Learned estimates of DFT results for possibly hypothetical materials (not calculations):

We ran ML-r²SCAN on the (110) surface of lutetium pyrosilicate (Fd-3m) and found that its surface formation energy is 1.61 J/m².

We ran ML-r²SCAN on the (023) surface of MgZn$_2$Ga (Cmcm) and found that its surface formation energy is 0.82 J/m².

We ran ML-r²SCAN+rVV10 on the (001) surface of La2ZrTe5 (Pnma) and found that its surface formation energy is 0.61 J/m².

We ran ML-r²SCAN+rVV10 on the (100) surface of rubidium magnesium hydride (Pna2$_1$) and found that its surface formation energy is 0.48 J/m².

When the (110) surface of Ba$_2$CuInS$_4$ (I-4) is calculated with ML-r²SCAN, the surface formation energy is 0.51 J/m².

We ran ML-r²SCAN+U+rVV10 on the (100) surface of SrTi$_3$Al$_3$CrO$_{10}$ (P1) and found that its surface formation energy is 1.52 J/m².

We ran ML-r²SCAN+rVV10 on the (01-1) surface of CuMgSnVO$_6$ (P-1) and found that its surface formation energy is 0.84 J/m².

When the (001) surface of Ca$_7$Zn$_7$FeSiRh$_8$ (Pnma) is calculated with ML-r²SCAN, the surface formation energy is 1.08 J/m².